Estimated by a model fitted to DFT

We ran ML-estimated r2SCAN+rVV10 on a film of cubic TaN (100) on hexagonal CuS (0001) and found that its interface separation energy is 2.29 J/m2.
We ran ML-estimated r2SCAN+rVV10 on a film of cubic Ir3Ge7 (100) on tetragonal NbAs (001) and found that its interface separation energy is 3.61 J/m2.
We ran ML-estimated r2SCAN+rVV10 on a film of NaCl-type ThP (100) on tetragonal Ta2Se (001) and found that its interface separation energy is 0.69 J/m2.
When a film of trigonal NiTe2 (0001) on monoclinic Y2Si2O7 (110) is calculated with ML-estimated r2SCAN+rVV10 (remark: this method failed a lab check: work of separation), the interface separation energy is 0.44 J/m2.
We ran ML-estimated r2SCAN+rVV10 on a film of tetragonal TaTe4 (110) on tetragonal BAsO4 (100) (remark: this method failed a lab check: work of separation) and found that its interface separation energy is 0.25 J/m2.
When a film of Cu3Au-type VIr3 (110) on cubic antiperovskite Ca3PN (110) is calculated with ML-estimated r2SCAN+rVV10 (remark: this method failed a lab check: work of separation), the interface separation energy is 2.66 J/m2.
We ran ML-estimated r2SCAN+rVV10 on P4/mbm Mo3B2(100) on P-4m2 HgCdTe2(100) [zincblende (110)] (remark: this method failed a lab check: work of separation) and found that its interface separation energy is 1.95 J/m2.
We ran ML-estimated r2SCAN+rVV10 on a film of monoclinic Ni5Ge3 (100) on tetragonal MnF2 (110) (remark: this method failed a lab check: work of separation) and found that its interface separation energy is 0.95 J/m2.
When a film of tetragonal WB (001) on cubic SrMg (100) is calculated with ML-estimated r2SCAN+rVV10, the interface separation energy is 2.1 J/m2.
We ran ML-estimated r2SCAN+rVV10 on a film of monoclinic Pd7Se2 (001) on tetragonal WSi2 (110) and found that its interface separation energy is 3.09 J/m2.
We ran ML-estimated r2SCAN+rVV10 on a film of CsCl-type HoMg (100) on trigonal Ti3O (10-10) and found that its interface separation energy is 2.71 J/m2.
When a film of MAX-phase Zr2InN (0001) on face-centered cubic Au (111) is calculated with ML-estimated r2SCAN+rVV10, the interface separation energy is 3.8 J/m2.